Estimates for ideal, clean interfaces

formula; theory; remark; result
BaTe3(101) [P-42_1m]/AgScSe2(10-12) [P-3m1] interface; ML-r2SCAN+rVV10; -; separation work 0.5 J/m²
ZrSiSe(001) [P4/nmm]/NbIr3(100) [Pm-3m] interface; ML-r2SCAN+rVV10; -; separation work 2 J/m²
GaPO4(10-12) [P3_121]/MgWO4(010) [P2/c] interface; ML-r2SCAN+rVV10; -; separation work 1.1 J/m²
As(0001) [R-3m]/PbCl2(001) [Pnma] interface; ML-r2SCAN+rVV10; this method failed a lab check: work of separation; separation work 0.3 J/m²
NbGa3(101) [I4/mmm]/BaNiO3(10-10) [P6_3/mmc] interface; ML-r2SCAN+rVV10; this method failed a lab check: work of separation; separation work 1.4 J/m²
ZrW2(110) [Fd-3m]/La2Zr2O7(110) [Fd-3m] interface; ML-r2SCAN+rVV10; this method failed a lab check: work of separation; separation work 1.6 J/m²
Mo2B(001) [I4/mcm]/Cr5B3(101) [I4/mcm] interface; ML-r2SCAN+rVV10; -; separation work 6.2 J/m²
Ibam Ti6Ge5(011) on Pnma SnS(100); ML-r2SCAN+rVV10; this method failed a lab check: work of separation; separation work 1.7 J/m²
FeSn(10-10) [P6/mmm]/Cu3Al(100) [Pmmn] interface; ML-r2SCAN+rVV10; -; separation work 2.4 J/m²
NbIr(101) [P4/mmm]/PtF4(100) [Fdd2] interface; ML-r2SCAN+rVV10; this method failed a lab check: work of separation; separation work 4.2 J/m²
ScNi2(111) [Fd-3m]/AlAs(111)B [F-43m] interface; ML-r2SCAN+rVV10; this method failed a lab check: work of separation; separation work 2.7 J/m²
VN(001)/Au(001) interface; ML-r2SCAN+rVV10; this method has passed no lab check, and failed one on pairs that react; ideal work of separation (W_sep) 1.6 J/m²
Hf5Al3N(0001) [P6_3/mcm]/Ti2GaN(0001) [P6_3/mmc] interface; ML-r2SCAN+rVV10; -; separation work 4.4 J/m²
CuBr(110) [F-43m]/LaScO3(001) [Pnma] interface; ML-r2SCAN+rVV10; -; separation work 1 J/m²
LaAlO3(10-14) [R-3c]/ScAlO3(001) [Pnma] interface; ML-r2SCAN+rVV10; -; separation work 3.4 J/m²
Cr(110) [Im-3m]/BeTe(110) [F-43m] interface; ML-r2SCAN+rVV10; this method failed a lab check: work of separation; separation work 1.9 J/m²